| formula | symmetry | theory | result |
|---|---|---|---|
| VIr$_{3}$(100)/Mo$_{3}$Si(110) interface | - | ML-r2SCAN+rVV10 | contact potential difference (CPD) 1.24 eV |
| AlCd4BN4O | Pc | ML-r2SCAN | electron effective mass along [001] 0.240 m₀ |